# Surrogate-model predictions for materials that may not exist (not first-principles results)

[ML-r2SCAN, from the Fermi surface] Sn₄TiZr₃Te₄ (P2₁/m): ⟨ħω_p⟩ = 2.28 eV
[ML-r²SCAN] Cu₃Si₇Mo₉Pd₂₄ (C2/m): plasma frequency = 2.25 eV
[ML-r²SCAN] Zr2Ta3Ni (R-3m): plasma frequency = 3.47 eV
[ML-r²SCAN] Mn₂Sb (P4/nmm): plasma frequency = 2.75 eV
[ML-r²SCAN] AlAg₆Mn (P4/mmm): plasma frequency = 6.07 eV
[ML-r²SCAN] Co₁₂Ta₁₂Sc₁₄Si₂₇ (I4/mmm): plasma frequency = 1.55 eV
[ML-r²SCAN] Ba6Ag5P (Immm): plasma frequency = 2.56 eV
[ML-r²SCAN] Ni₅CoY₂La₁₀Ca₄ (P1): plasma frequency = 1.50 eV